Source of all values: a machine-learned model estimating the named method's output, not calculations or measurements. Some random noise has been added.

For a system consisting of In2O3(01-12) (corundum structure) covered first with 1.2e15 atoms/cm² of F and then with Co(0001) (remark: not checked against measurements), the ML-predicted r2SCAN relaxed separation work is 0.6 J/m2.
What does ML-predicted HSE06 give for the defect-pair binding energy (all species neutral, positive for attraction) of F at an interstitial site as a nearest neighbour of an extra Cl atom between lattice sites in α-Al2O3? about 1.9 eV.
Density functional theory with ML-predicted HSE06 puts the binding energy (drop in energy from two distant neutral defects to one neutral pair) for Re at a site normally held by Si adjacent to S at an interstitial site in silicon at 0.64 eV.
We report the ML-predicted HSE06 binding energy (neutral pair relative to its separate neutral parts, positive if bound) for Sb occupying one As site and Li at an interstitial site in adjacent positions in the BAs (F-43m) lattice as 0.5 eV.
